Surrogate-model predictions

InN (10-10) on top of CuCl (110) | surrogate r2SCAN+rVV10 | work of separation per unit area 0.9 J/m2
Mo (111) on top of MoO3 (100) | surrogate r2SCAN+rVV10 (remark: this method failed a lab check: work of separation) | work of separation per unit area 2.5 J/m2
Cmcm BaPd(010) on R-3m As(0001) | surrogate r2SCAN+rVV10 | work of separation per unit area 0.8 J/m2
P21/m MoTe2(001) on Fm-3m PbS(111) | surrogate r2SCAN+rVV10 (remark: this method failed a lab check: work of separation) | work of separation per unit area 0.3 J/m2
TiN(001) on LiGaO2(100) (β-NaFeO2 structure) | surrogate r2SCAN+rVV10 (remark: this method failed a lab check: a work of adhesion's change between two substrates) | interface separation energy 1.7 J/m2
Hf3Ge2 (100) on top of Au (100) | surrogate r2SCAN+rVV10 | work of separation per unit area 3.5 J/m2
Cmme Pb2OClF(010) on I4/m Ba2CaWO6(110) | surrogate r2SCAN+rVV10 | work of separation per unit area 0.4 J/m2
YCo5 (10-10) on top of LaRh (010) | surrogate r2SCAN+rVV10 | work of separation per unit area 2.8 J/m2
Mg3Sb2 (10-11) on top of Rh2S3 (100) | surrogate r2SCAN+rVV10 | work of separation per unit area 1.1 J/m2
MgCu2 (100) on top of ferroelectric orthorhombic HfO2 (110) | surrogate r2SCAN+rVV10 (remark: this method failed a lab check: work of separation) | work of separation per unit area 2.1 J/m2
hexagonal NbN (10-12) on top of CuAl2 (110) | surrogate r2SCAN+rVV10 | work of separation per unit area 3.3 J/m2
Li3N (11-20) on top of CaGa2As2 (10-14) | surrogate r2SCAN+rVV10 | work of separation per unit area 1.4 J/m2
Ga(010) on PdCoO2(01−12) (delafossite structure) | surrogate r2SCAN+rVV10 (remark: this method has passed no lab check, and failed one on pairs that react) | interface separation energy 2.2 J/m2
P-1 CaGe2O5(010) on I4/mcm AgAuF4(101) | surrogate r2SCAN+rVV10 | work of separation per unit area 1.1 J/m2
AlAs (110) on top of Ca2SnO4 (010) | surrogate r2SCAN+rVV10 | work of separation per unit area 2.2 J/m2
PtTe2 (0001) on top of Pt (100) | surrogate r2SCAN+rVV10 | work of separation per unit area 2.3 J/m2